Crystal & Method & Gibbs free energy of grain boundary segregation [eV] \\
\hline
Hg in Ir at 500 K & ML-r2SCAN & -1.02 \\
Au-doped Ir at 450 K & ML-r2SCAN & -0.73 \\
Rh in hcp Co at 650 K & ML-r2SCAN & -0.18 \\
Au-doped Cu at 550 K & ML-r2SCAN & -0.33 \\
Pt-doped Ir at 400 K & ML-r2SCAN & -0.34 \\
Br-doped Ni at 650 K & ML-r2SCAN & -1.26 \\
K-doped Ni at 500 K & ML-r2SCAN & -2.02 \\
Cl-doped Ta at 500 K & ML-r2SCAN & -1.94 \\
H-doped Al at 900 K & ML-r2SCAN & -0.18 \\
S-doped Al at 450 K & ML-r2SCAN & -1.09 \\
Be-doped Cu at 900 K & ML-r2SCAN & -0.39 \\
S-doped Pd at 600 K & ML-r2SCAN & -1.08 \\
Sr in Cu at 750 K & ML-r2SCAN & -1.94 \\
Se-doped Cu at 900 K & ML-r2SCAN & -0.78 \\
La-doped W at 600 K & ML-r2SCAN & -2.70 \\
Mg in Cu at 650 K & ML-r2SCAN & -0.46 \\
Li-doped Ag at 700 K & ML-r2SCAN & -0.09 \\
C in Co at 500 K & ML-r2SCAN & -0.68 \\
Y-doped Pd at 700 K & ML-r2SCAN & -0.42 \\
Ni-doped Rh at 500 K & ML-r2SCAN & -0.20 \\
Zr in Ir at 600 K & ML-r2SCAN & -0.77 \\
Si in Pd at 600 K & ML-r2SCAN & -0.94 \\
Cr-doped Ag at 550 K & ML-r2SCAN & -0.04 \\
C-doped Al at 450 K & ML-r2SCAN & -0.51 \\
Zr-doped Co at 550 K & ML-r2SCAN & -1.00 \\
Co in hcp Co at 600 K & ML-r2SCAN & -0.10 \\
La-doped Rh at 650 K & ML-r2SCAN & -1.80 \\
Tc-doped Ag at 650 K & ML-r2SCAN & -0.03 \\
Fe-doped Al at 850 K & ML-r2SCAN & -0.34 \\
Ga-doped hcp-Co at 400 K & ML-r2SCAN & -0.18 \\
O-doped Ta at 750 K & ML-r2SCAN & -1.34 \\
Sn in Pd at 600 K & ML-r2SCAN & -0.24 \\